Machine-learning estimates, not calculations

Ni(111) (Fm3̄m)/W(111) (Pm3̄n) junction / ML-estimated r2SCAN+rVV10 / work of separation 4.9 J/m²
TiTc(110) (Pm3̄m)/BaAg₅(101̄0) (P6/mmm) junction / ML-estimated r2SCAN+rVV10 / work of separation 2.4 J/m²
Ir(100) (Fm3̄m)/Ta(111) (Im3̄m) junction / ML-estimated r2SCAN+rVV10 / work of separation 6.2 J/m²
Fd-3m ScNi2(111) on P4/mmm TiAl(110) / ML-estimated r2SCAN+rVV10 / work of separation 4 J/m²
P6/mmm TaB2(0001) on Pm-3m HoTl(111) / ML-estimated r2SCAN+rVV10 / work of separation 3.5 J/m²
TaTe₂(201̄) (C2/m)/LuS(100) (Fm3̄m) junction / ML-estimated r2SCAN+rVV10 / work of separation 1 J/m²
Cd(0001) (P6₃/mmc)/WO₃(001) (P4/nmm) junction / ML-estimated r2SCAN+rVV10 (remark: this method failed a lab check: work of separation) / work of separation 0.6 J/m²
TiO₂(100) (P4₂/mnm)/HfZrO₄(110) (P1̄) [baddeleyite (110)] junction / ML-estimated r2SCAN+rVV10 / work of separation 1.3 J/m²
Fm-3m Au(100) on Fm-3m PrH2(111) / ML-estimated r2SCAN+rVV10 / work of separation 2.1 J/m²
Nb(110) (Im3̄m)/Fe₄N(111) (Pm3̄m) junction / ML-estimated r2SCAN+rVV10 / work of separation 4.5 J/m²
NiAl(110) (Pm3̄m)/FeNi₃(100) (Pm3̄m) junction / ML-estimated r2SCAN+rVV10 / work of separation 4 J/m²
HfRu(110) (Pm3̄m)/Mo₂N(101) (I4₁/amd) junction / ML-estimated r2SCAN+rVV10 / work of separation 4.7 J/m²
Cu₃Sn(100) (Pmmn)/CdAs₂(110) (I4₁22) junction / ML-estimated r2SCAN+rVV10 (remark: this method failed a lab check: work of separation) / work of separation 1.1 J/m²
Fd-3m LaPt2(110) on P-4m2 HgCdTe2(112) [zincblende (110)] / ML-estimated r2SCAN+rVV10 (remark: this method failed a lab check: work of separation) / work of separation 1.6 J/m²
Ni₃Sn₄(201̄) (C2/m)/WC(101̄1) (P6̄m2) junction / ML-estimated r2SCAN+rVV10 / work of separation 3.4 J/m²
P6422 TaSi2(10-11) on Im-3m Na(110) / ML-estimated r2SCAN+rVV10 / work of separation 1.3 J/m²
Pm-3m TiRe(110) on I41/amd Sn(100) / ML-estimated r2SCAN+rVV10 / work of separation 3.5 J/m²
CuTe(001) (Pmmn)/CaO₂(001) (I4/mmm) junction / ML-estimated r2SCAN+rVV10 (remark: this method failed a lab check: work of separation) / work of separation 0.3 J/m²
P-3m1 Ta2C(0001) on Fm-3m PbSe(110) / ML-estimated r2SCAN+rVV10 (remark: this method failed a lab check: work of separation) / work of separation 2.4 J/m²
TaP(101) (I4₁md)/AuZn(110) (Pm3̄m) junction / ML-estimated r2SCAN+rVV10 / work of separation 2.4 J/m²
P6/mmm FeSn(0001) on P63mc BeO(11-20) / ML-estimated r2SCAN+rVV10 (remark: this method failed a lab check: work of separation) / work of separation 0.8 J/m²
Pnma Nb2C(100) on R-3 MnTiO3(10-14) / ML-estimated r2SCAN+rVV10 (remark: this method failed a lab check: work of separation) / work of separation 2.4 J/m²
NiSi₂(110) (Fm3̄m)/ErAuSn(110) (F4̄3m) junction / ML-estimated r2SCAN+rVV10 (remark: this method failed a lab check: work of separation) / work of separation 2.2 J/m²
Pm-3m MgPd(111) on P63/mmc Ho(0001) / ML-estimated r2SCAN+rVV10 / work of separation 3.2 J/m²